Output of a DFT surrogate (not calculations).

With an ML model of a dielectric-dependent hybrid + spin-orbit coupling, we obtain for the KNbO3/SrZrO3 heterojunction, strained to BaSn0.5Ti0.5O3 (001) (remark: this method failed a lab check) a CBO (SrZrO3 − KNbO3) of 2.50 eV.
Calculations on the β-Al0.5Ga1.5O3/β-Al1.25In0.5Ga0.25O3 heterojunction, strained to β-Al0.5In0.25Ga1.25O3 (001) with an ML model of a dielectric-dependent hybrid + spin-orbit coupling (remark: this method failed a lab check) yield a CBO (β-Al1.25In0.5Ga0.25O3 − β-Al0.5Ga1.5O3) of 0.11 eV.
With an ML model of a dielectric-dependent hybrid + spin-orbit coupling, we obtain for the β-AlGaO3/β-Al0.75Ga1.25O3 heterojunction, strained to β-Al1.25In0.25Ga0.5O3 (−201) (remark: this method failed a lab check) a CBO (β-Al0.75Ga1.25O3 − β-AlGaO3) of -0.26 eV.
With an ML model of a dielectric-dependent hybrid + spin-orbit coupling, we obtain for the Ba0.5Pb0.5HfO3/LaScO3 heterojunction, strained to BaSn0.5Ti0.5O3 (001) (remark: this method failed a lab check) a CBO (LaScO3 − Ba0.5Pb0.5HfO3) of 1.54 eV.
With an ML model of a dielectric-dependent hybrid + spin-orbit coupling, we obtain for the La0.5Bi0.5ScO3/SrGeO3 heterojunction, strained to NdGaO3 (001) (remark: this method failed a lab check) a CBO (SrGeO3 − La0.5Bi0.5ScO3) of -2.28 eV.
With an ML model of a dielectric-dependent hybrid + spin-orbit coupling, we obtain for the YScO3/PbHf0.25Ti0.75O3 heterojunction, strained to SrSn0.75Ti0.25O3 (001) (remark: this method failed a lab check) a CBO (PbHf0.25Ti0.75O3 − YScO3) of -3.10 eV.
With an ML model of a dielectric-dependent hybrid + spin-orbit coupling, we obtain for the AgSbO3/PbZrO3 heterojunction, strained to PbHf0.75Sn0.25O3 (001) (remark: this method failed a lab check) a CBO (PbZrO3 − AgSbO3) of 2.70 eV.
Calculations on Ba0.5Pb0.5TiO3/PbTiO3 on KTaO3(001) with an ML model of a dielectric-dependent hybrid + spin-orbit coupling (remark: this method failed a lab check) yield a CBO (PbTiO3 − Ba0.5Pb0.5TiO3) of 0.08 eV.
With an ML model of a dielectric-dependent hybrid + spin-orbit coupling, we obtain for the PbTiO3/Ba0.5Sr0.5TiO3 heterojunction, strained to KNbO3 (001) (remark: this method failed a lab check) a CBO (Ba0.5Sr0.5TiO3 − PbTiO3) of 0.02 eV.
Calculations on the BaSnO3/LaLuO3 heterojunction, strained to SrSnO3 (001) with an ML model of a dielectric-dependent hybrid + spin-orbit coupling (remark: this method failed a lab check) yield a CBO (LaLuO3 − BaSnO3) of 3.95 eV.
With an ML model of a dielectric-dependent hybrid + spin-orbit coupling, we obtain for the CaSnO3/PbZr0.5Ti0.5O3 heterojunction, strained to BiAl0.5Y0.5O3 (001) (remark: this method failed a lab check) a CBO (PbZr0.5Ti0.5O3 − CaSnO3) of -0.28 eV.
With an ML model of a dielectric-dependent hybrid + spin-orbit coupling, we obtain for SrTiO3/Sr0.5Pb0.5Hf0.5Ge0.5O3 on NdGaO3(001) (remark: this method failed a lab check) a CBO (Sr0.5Pb0.5Hf0.5Ge0.5O3 − SrTiO3) of 1.33 eV.
With an ML model of a dielectric-dependent hybrid + spin-orbit coupling, we obtain for the La0.5Bi0.5Sc0.75In0.25O3/Ba0.5Ca0.5SnO3 heterojunction, strained to Ba0.5Ca0.5Hf0.75Ge0.25O3 (001) (remark: this method failed a lab check) a CBO (Ba0.5Ca0.5SnO3 − La0.5Bi0.5Sc0.75In0.25O3) of -1.48 eV.
Calculations on the NaSbO3/LaAlO3 heterojunction, strained to Ba0.5Sr0.5HfO3 (001) with an ML model of a dielectric-dependent hybrid + spin-orbit coupling (remark: this method failed a lab check) yield a CBO (LaAlO3 − NaSbO3) of 2.89 eV.
With an ML model of a dielectric-dependent hybrid + spin-orbit coupling, we obtain for the SrSn0.75Ti0.25O3/SrSnO3 heterojunction, strained to LaInO3 (001) (remark: this method failed a lab check) a CBO (SrSnO3 − SrSn0.75Ti0.25O3) of -1.05 eV.
Calculations on the β-Al0.75In0.25GaO3/β-Al0.75Ga1.25O3 heterojunction, strained to β-In0.25Ga1.75O3 (010) with an ML model of a dielectric-dependent hybrid + spin-orbit coupling (remark: this method failed a lab check) yield a CBO (β-Al0.75Ga1.25O3 − β-Al0.75In0.25GaO3) of 0.21 eV.